Estimates, from a fitted model

# ML-estimated static permittivity; ML-estimated formation enthalpy [eV/atom]; ML-estimated heat conductivity [W/(m K)]; ML-estimated bandgap [eV]; ML-estimated Debye temperature [kelvin]
Pb0.39Sn0.61Se | 232, -0.45, 1.0, 0.20, 190
Ba2MgGe2S7 | 9.0, -1.4, 1.1, 3.2, 250
GeNiO3 | 10.0, -1.7, 10, 3.8, 610
Ca3BPO3 | 11.0, -2.7, 4.3, 3.2, 500
Sr2TeO (P4/nmm) | 12.0, -2.5, 2.9, 3.2, 210
Na3SBr | 7.8, -1.5, 2.1, 3.5, 290
Zr3SmF15 | 7.6, -4.1, 2.0, 8.3, 370
SrH8Cl2O4 | 6.9, -1.4, 1.4, 6.8, 320
VSbBr8O | 6.0, -0.8, 0.58, 1.6, 120
BaNbS2N (I4/mcm) | 42.1, -1.6, 1.5, 1.3, 290
Ni3(SbS4)2 | 18.4, -0.38, 2.2, 0.8, 280
SnSeO3 | 12.9, -1.3, 3.1, 3.7, 260
Sr2LaTaO6 (C2/m) | 30.2, -3.4, 1.8, 4.6, 380
Na8Sn2MoO9 | 9.9, -1.9, 2.1, 2.5, 390
CoSi2PbO6 | 10.3, -2.4, 2.3, 3.5, 430
Ti3O4.95N0.05 | 28.6, -3.2, 3.2, 0.30, 640